These calculated values have been blurred a little, so none is exact

Q: What does approximate r2SCAN give for migration of interstitial Co in HfO2 in P21/c (monoclinic, charge 0, unpaired electrons: 1)?
A: The activation energy for migration (within the (1 0 0) plane) is 2.4 eV.